Compound, Theory, Remark, Work of separation W_sep [J/m²]
Ta2B(001) (I4/mcm)/NdSe2(100) (P21/c), ML-r2SCAN+rVV10, this method failed a lab check, 2.4
Ba3V2O8(01-12) (R-3m)/Cu2ZnGeSe4(001) (I-42m), ML-r2SCAN+rVV10, this method failed a lab check, 0.6
Zr2InN(0001) (P63/mmc)/YNbO4(22-1) (C2/c), ML-r2SCAN+rVV10, this method failed a lab check, 2.5
P-3m1 PtSe2(0001) on Fd-3m ZnFe2O4(100), ML-r2SCAN+rVV10, this method failed a lab check, 0.5
"CuAl(11-2) (C2/m)/InAs(110) (F-43m), fit 2", ML-r2SCAN+rVV10, this method failed a lab check, 1.3
"SrSnO3(001) (Pnma)/Mo2N(001) (I41/amd), fit 3", ML-r2SCAN+rVV10, this method failed a lab check, 2.7
DyCl3(010) (Cmcm)/Zr3AlN(001) (Cmcm), ML-r2SCAN+rVV10, this method failed a lab check, 0.8
W2C(010) (Pbcn)/SnF3(110) (Fm-3m), ML-r2SCAN+rVV10, this method failed a lab check, 1.8
CaHI(001) (P4/nmm)/BP(111)B (F-43m), ML-r2SCAN+rVV10, this method failed a lab check, 0.2
Co2Si(001) (Pnma)/MgF2(101) (P42/mnm), ML-r2SCAN+rVV10, this method failed a lab check, 0.6
"BiPO4(10-10) (P3121)/Te2O5(100) (P21), fit 3", ML-r2SCAN+rVV10, this method failed a lab check, 0.9
LaCd(100) (Pm-3m)/Ar(110) (Fm-3m), ML-r2SCAN+rVV10, this method failed a lab check, 0.1